Machine-learned estimates follow: all values approximate what the named method would give, and none is a calculation or measurement. Some random noise has been added.

The predicted work of separation (relaxed, with the impurity staying on whichever surface gives the lower energy) for the Nb(110)/NbO(110) (niobium monoxide type) boundary decorated with Si at 0.62 monolayer coverage (remark: not checked against measurements), using ML-predicted DFT-r2SCAN, is about 3.3 J/m².
With the ML-predicted DFT-HSE06 functional, the binding energy of the complex for neutral pair from neutral constituents (positive if bound) for a pair made of a chromium interstitial defect and substitutional zinc on the indium site (Cr_i–Zn_In) in bixbyite In2O3 works out to about 3.4 eV.
The table lists the ML-predicted r2SCAN+rVV10 relaxed separation work (lower of the values for leaving the impurity on the film or on the substrate) for WSi-terminated W5Si3(110) (W5Si3 type) coated with CoAl(110), with 8.2 atoms/nm² of Cl at the boundary (remark: this method has passed no lab check, and failed one on pairs that react) as 0.5 J/m².
Result for the Ta2AlC/Si(001) heterointerface hosting the B-on-Si substitution (remark: an idealized interface), ML-predicted DFT-r2SCAN level, best-site segregation energy (interface minus semiconductor interior): -0.8 eV.
The ML-predicted r2SCAN+rVV10 functional places the work of adhesion (energy per area to part the interface into relaxed surfaces, leaving the impurity where the energy is lower) for the interface between CuAu(101) and Cu2O(111) (cuprite type) containing Zr at a dose of 1.3e15 cm^-2 (remark: this method failed a lab check: a work of adhesion's change between two substrates) at 3.2 J/m².
The ML-predicted DFT-r2SCAN functional places the interfacial work of separation (both surfaces relaxed, impurity retained by the one that binds it more strongly) for a layer of Ir(111) on a substrate of PtCoO2(01-12) (delafossite type) with N at an areal density of 7.2 nm^-2 sandwiched between them (remark: not checked against measurements) at 0.97 J/m².
The stepwise interstitial binding energy obtained with ML-predicted DFT-HSE06 for an extra Ag atom between lattice sites held at the vacancy-centred Ge3V cluster in diamond cubic Si (Fd-3m) (remark: all defects neutral) is 4.0 eV.
Based on ML-predicted DFT-HSE06, the association energy (neutral pair from neutral constituents, > 0 is attractive) for the Pd–H complex (Pdᵢ–H_O) in MgO is estimated at 6.0 eV.
Density functional theory with ML-predicted r2SCAN+rVV10 puts the relaxed work of separation (cost per unit area of detaching the film, with the impurity on the more favourable face) for a layer of Pt(111) on a substrate of PdCoO2(01-12) (delafossite type) with 6.8 atoms of N per square nanometre sandwiched between them (remark: this method has passed no lab check, and failed one on pairs that react) at about 1.30 J/m².
